Estimates, from a fitted model

For each compound: ML-estimated band gap [eV]; ML-estimated bulk modulus K [GPa]; ML-estimated formation enthalpy per atom [eV/atom]; ML-estimated static permittivity; ML-estimated coefficient of thermal expansion [10⁻⁶/K]
GaP0.6Sb0.4O4: 4.99, 56, -2.23, 7.3, 7.9
Cs2Cd3S4: 3.18, 26.7, -1.04, 10.4, 19.4
ferric tellurite (Fe2(TeO3)3): 2.50, 44.2, -1.34, 14.9, 12.3
Al2SiGeS6: 2.98, 34.1, -0.96, 11.1, 11.1
CsNdTe1.94Rb0.06: 2.28, 26.6, -1.62, 11.2, 18.7
BaYClO2 [Cmcm]: 5.44, 74, -3.46, 15.6, 13.1
AgAl0.81Ga0.19Te2 [I-42d]: 1.98, 43.3, -0.41, 9.4, 7.6
Li4Mo3O8: 1.20, 125, -2.21, 15.6, 14.8
tellurium(IV) bromide (TeBr4): 2.41, 10.4, -0.39, 8.7, 36.0
Li0.01Na0.99KO: 3.34, 39.8, -1.37, 10.4, 29.3
PbS0.9Se0.1: 0.45, 52, -0.49, 206, 20.9
As4CdSn2Zn: 0.45, 59, -0.19, 15.0, 6.4
As0.2P0.8: 0.28, 29.9, -0.04, 13.1, 8.7
Cu0.4Cd0.6Ga2O4: 2.95, 161, -1.92, 10.4, 6.9
Yb2Pd2S7: 0.87, 58, -1.08, 15.1, 10.9
BaLa2Si3O10: 6.65, 92, -3.50, 11.4, 9.1
Al0.7In0.3N: 3.69, 178, -1.14, 9.9, 4.4
Na3S4: 2.27, 22.1, -0.90, 8.3, 32.3
AgMnGaTe3: 1.43, 38.3, -0.39, 11.5, 7.1
Cs4(HfO5)3: 4.80, 42.1, -2.03, 8.5, 26.6
K2Dy2Ti3O9.95S0.05: 3.29, 133, -3.31, 65, 10.8
CsLaGeSe4: 2.54, 19.5, -1.38, 11.2, 19.0
Cs2As0.05P1.95PdSe6: 1.62, 14.0, -0.70, 8.3, 25.6
Nb3Bi2Te6Rh3: 0.19, 56, -0.48, 26.6, 12.1
SmCu2SiS4: 2.49, 75, -1.14, 12.2, 11.0
GaP0.56Sb0.44: 1.47, 75, -0.37, 13.7, 6.1
KSb3(SeO6)2: 3.94, 44.7, -1.42, 10.8, 15.7
GeOsS: 1.22, 170, -0.36, 25.6, 7.3
Ba2Ag2ZnSe2O2: 1.80, 64, -1.62, 19.2, 16.2
K3Ga2F9: 8.42, 37.6, -3.09, 7.3, 23.4
Mo2CCl8: 2.01, 14.6, -0.90, 4.89, 22.7
GaAs0.99N0.01: 1.31, 74, -0.40, 13.0, 6.1